Formula & Symmetry & Case & Functional & Remark & Result \\
\hline
cubic NaCl(100)/rhombohedral GeSb$_{2}$Te$_{4}$(0001) interface & - & - & ML-r2SCAN+rVV10 & this method failed a lab check & work of separation 0.20 J/m² \\
C$_{10}$H$_{8}$Cu$_{2}$N$_{8}$ & P2$_{1}$/c, monoclinic & neutral hydrogen vacancy (VH), under hydrogen-rich conditions & ML-r2SCAN+rVV10 & - & ΔE$_{f}$ 1.80 eV \\
Sr$_{0.5}$Ca$_{0.5}$TiO$_{3}$/Ba$_{0.5}$Pb$_{0.5}$TiO$_{3}$ heterojunction on a (001) LaAlO$_{3}$ substrate & - & - & an ML model of a dielectric-dependent hybrid+SOC & this method failed a lab check & ΔE$_{v}$ (Sr$_{0.5}$Ca$_{0.5}$TiO$_{3}$ relative to Ba$_{0.5}$Pb$_{0.5}$TiO$_{3}$) -1.18 eV \\
AgAu$_{3}$Ge$_{12}$Ho$_{8}$ & P3m1, trigonal & - & ML-r2SCAN, from the Fermi surface & - & mean intraband plasma frequency 2.61 eV \\
I41/amd LuPO4(100) on I-42m Ag2BaGeS4(001) & - & - & ML-r2SCAN+rVV10 & this method failed a lab check & work of separation 0.61 J/m² \\
hexagonal Ho(10-11)/trigonal Ge$_{2}$As$_{2}$Te$_{5}$(0001) interface & - & - & ML-r2SCAN+rVV10 & this method failed a lab check & work of separation 2.37 J/m² \\
ordered CaTe$_{0.25}$Se$_{0.5}$S$_{0.25}$ & P-4m2, tetragonal & - & ML-DFT (r2SCAN) & - & isotopically pure average lattice thermal conductivity at 300 K (r2SCAN, BTE) 5.3 W/(m·K) \\
a-Ge$_{0.37}$As$_{0.18}$Te$_{0.31}$Se$_{0.14}$ & - & - & ML-r2SCAN+rVV10 & a learned potential made the glass & Young's modulus E 27.0 GPa \\
Nb$_{18}$PdPt$_{2}$ & P2$_{1}$/m, monoclinic & - & ML-DFT (r2SCAN) & - & predicted band gap 0.00 eV \\
Mg(0001)/Mo-terminated A15-type Mo$_{3}$Si(110) & - & - & ML-r2SCAN+rVV10 & this method failed a lab check & work of separation 2.70 J/m² \\
amorphous Al72Mg28 oxynitride with 36% N & - & - & ML-r2SCAN+rVV10 & a learned potential made the glass & density 2.99 g/cm^3 \\
Ce$_{4}$La$_{2}$O$_{11}$ & P2$_{1}$/c, monoclinic & - & ML-DFT (r2SCAN) & - & B$_{0}$ 149 GPa \\
single-layer antimonene contacted by Sn(100) & - & - & ML-r2SCAN+rVV10 with HSE06 band edges & this method failed a lab check & Schottky barrier height for electrons 0.74 eV \\
Ge$_{2}$HN$_{3}$ & Cmc2$_{1}$, orthorhombic & - & ML-r2SCAN+rVV10 & - & low-frequency dielectric constant 7.6 \\
tetragonal FePt(001)/orthorhombic Ca$_{2}$Sn(001) interface & - & - & ML-r2SCAN+rVV10 with HSE06 band edges & this method failed a lab check & Schottky barrier height for electrons 0.47 eV \\
Hf$_{5}$Ga$_{3}$/Si(110) & - & - & ML-DFT (r2SCAN) & - & γ$_{int}$ 0.16 J/m² \\
AsCuHgPS$_{2}$ & P2$_{1}$, monoclinic & (001) surface plane & ML-DFT (r2SCAN) & - & ionization potential (IP) 5.38 eV \\
barium holmium niobate (Ba$_{2}$HoNbO$_{6}$) & P4$_{2}$/m, tetragonal & - & ML-DFT (r2SCAN) & 4f levels left out & predicted band gap 3.45 eV \\
a-Nb$_{0.62}$Ba$_{0.38}$O$_{1.93}$ & - & - & ML-r2SCAN+rVV10 & a learned potential made the glass & E$_{form}$ -3.08 eV atom⁻¹ \\
In0.0625Ga0.9375As0.6875P0.3125/In0.25Al0.25Ga0.5As0.0625P0.9375 on Al0.875Ga0.125As(001) & - & - & ML-HSE06+SOC & this method failed a lab check & ΔE$_{c}$ (In$_{0.25}$Al$_{0.25}$Ga$_{0.5}$As$_{0.0625}$P$_{0.9375}$ relative to In$_{0.0625}$Ga$_{0.9375}$As$_{0.6875}$P$_{0.3125}$) 0.11 eV \\
C$_{48}$F$_{24}$K$_{3}$Ta$_{4}$Tl & P-3m1, trigonal & - & ML-r2SCAN+rVV10 & - & ΔH$_{f}$ -1.27 eV atom⁻¹ \\
germanium dioxide (GeO$_{2}$) & Fdd2, orthorhombic & neutral germanium vacancy (VGe), under germanium-rich conditions & ML-r2SCAN+rVV10 & - & ΔE$_{f}$ 9.37 eV \\
Fe$_{2}$GdLaO$_{8}$Sr$_{2}$ & I-4, tetragonal & evaluated at temperature T = 300 K & ML-r2SCAN+U & - & κ$_{lat}$ without phonon-isotope scattering 2.08 W/(m·K) \\
a-In$_{0.38}$Ge$_{0.38}$S$_{0.24}$ & - & - & ML-r2SCAN+rVV10 & a learned potential made the glass & E$_{form}$ -0.19 eV atom⁻¹ \\
Cd$_{2}$I$_{2}$S & P3m1, trigonal & - & ML-r2SCAN+rVV10 & - & B$_{0}$ 25.4 GPa \\
Al3Re on amorphous Al2O3 with 2 O/nm² between them & - & - & ML-DFT (r2SCAN) & a learned potential made the glass; this method failed a lab check & eWF 3.73 eV \\
Fe$_{3}$Si/Si(100), with W segregation & - & - & ML-r2SCAN with HSE06 band edges & this method failed a lab check & Schottky barrier height for electrons 0.52 eV \\
PdSn$_{3}$/AlN(0001) & - & - & ML-DFT (r2SCAN) & - & γ$_{int}$ 1.76 J/m² \\
Al0.875Ga0.125Sb/Hg0.1875Zn0.8125Se0.875Te0.125 on InAs(001) & - & - & ML-HSE06+SOC & this method failed a lab check & ΔE$_{c}$ (Hg$_{0.1875}$Zn$_{0.8125}$Se$_{0.875}$Te$_{0.125}$ relative to Al$_{0.875}$Ga$_{0.125}$Sb) -1.02 eV \\
V$_{3}$Pt/ZnO(000-1) & - & - & ML-DFT (r2SCAN) & - & γ$_{int}$ -0.78 J/m² \\
Al$_{0.625}$Ga$_{0.375}$As$_{0.8125}$P$_{0.1875}$/In$_{0.125}$Al$_{0.875}$As heterojunction on a (001) InP substrate & - & - & ML-HSE06+SOC & this method failed a lab check & ΔE$_{v}$ (Al$_{0.625}$Ga$_{0.375}$As$_{0.8125}$P$_{0.1875}$ relative to In$_{0.125}$Al$_{0.875}$As) 0.16 eV \\
cubic LiI(110)/trigonal SiO$_{2}$(10-10), coincidence cell 3 & - & - & ML-r2SCAN+rVV10 with HSE06 band edges & - & ΔE$_{v}$ (LiI relative to SiO$_{2}$) 3.27 eV \\